Surrogate-model predictions

We ran ML-HSE06 on the Cu interstitial directly beside Al at a site normally held by Ce in fluorite CeO2 and found that its binding energy when E_F lies at mid-gap is 1.47 eV.
We ran estimated HSE06 on the B_Mo-Nb_Mo pair in bulk 2H-MoS2 and found that its binding energy evaluated at mid-gap is -0.38 eV.
When the Se_O-Ta_Zr complex in monoclinic ZrO2 is calculated with ML-estimated HSE06, the Fermi-level-dependent binding energy at the conduction band's bottom is 0.55 eV.
We ran surrogate HSE06 on a complex of P at a Hf site and a Ni interstitial in HfO2 (Pca21) and found that its binding energy of the neutral pair is 1.29 eV.